Neural-network predictions for known or invented materials

Formula & Symmetry & Case & Method & E$_{vac}$ − E$_F$ [eV] \\
\hline
Os-Ti-In compound Os$_2$TiIn & Fm-3m, No. 225 & (110)-oriented surface & ML-r2SCAN meta-GGA & 4.6 \\
Hf2Ge & Pnma & (001) surface & ML-r2SCAN meta-GGA & 4.0 \\
Cu2Ta5 & C2/m & (31-1) surface & ML-r2SCAN meta-GGA & 4.6 \\
LaNiGeSi$_2$ & I4mm, No. 107 & (110)-oriented surface & ML-r2SCAN meta-GGA & 3.9 \\
Nb-Ni-Zn compound NbNiZn & P6$_3$/mmc, No. 194 & (11-20)-oriented surface & ML-r2SCAN meta-GGA & 4.7 \\
Li$_2$Co$_5$GeB$_2$ & P4/mbm, No. 127 & (110)-oriented surface & ML-r2SCAN+rVV10 & 3.9 \\
HfTaMoIr & F-43m & (100) surface & ML-r2SCAN meta-GGA & 3.8 \\
Ni-Ru-Zr compound NiRu$_2$Zr$_3$ & P-3m1, No. 164 & (01-11)-oriented surface & ML-r2SCAN meta-GGA & 3.5 \\
LaCu$_2$AsN & Cmcm, No. 63 & (112)-oriented surface & ML-DFT (PBEsol) & 3.9 \\
V & P6$_3$/mmc, No. 194 & (11-22)-oriented surface & ML-r2SCAN+rVV10 & 4.1 \\
TaPt3 & P63/mmc & (20-21) surface & ML-r2SCAN+rVV10 & 5.2 \\
Ga-Co-Pd-Ru compound Ga$_6$Co$_3$Pd$_2$Ru & P-3m1, No. 164 & (10-10)-oriented surface & ML-r2SCAN meta-GGA & 4.7 \\